Rough figures, taken from calculations and perturbed at random

Compound  Case  Theory  Remark  Result
SiC  vacancy-mediated B_Si (V_Si partner) carrying total charge 0, 4H, unpaired electrons: 1  approximate HSE06  -  activation energy for migration (within the (0 0 1) plane) 7.64 eV
polar orthorhombic HfO2  lanthanum substituting for hafnium paired with tantalum on the hafnium site  approximate HSE06  -  transition level above valence band (+1/0) 0.72 eV
silicon  Au_Si substitution next to P substituting for Si  approximate HSE06  at or just beyond a band edge in HSE06  ε(+2/+1) − E_V -0.22 eV
wurtzite GaN  Be_Ga-Be_Ga pair  approximate HSE06  -  reaction energy gain for Be_Ga(-1) + Be_Ga(0) → Be_Ga–Be_Ga(-1) 0.63 eV
w-AlN  first-neighbour pair formed by Ca on the Al sublattice and H at an interstitial site  approximate HSE06  -  energy lowering upon pairing, Ca_Al(0) + H_i(+1) → Ca_Al–H_i(+1) 1.01 eV